# Surrogate-model predictions for real and hypothetical materials

1. NiPt6Ta (#69): ML-DFT-r2SCAN average volume per atom 14.9 Å³/atom
2. Bi5TeY6 (#12): ML-r²SCAN+rVV10 formation energy per atom including spin-orbit coupling -1.22 eV/atom
3. Zr4PdAg (P4/mmm): ML-DFT-r2SCAN interband ε2 at 1.5 eV 31.1
4. ordered ScMg1.5Zn1.5 (#160): ML-DFT-r2SCAN interband ε2 at 0.75 eV 30.2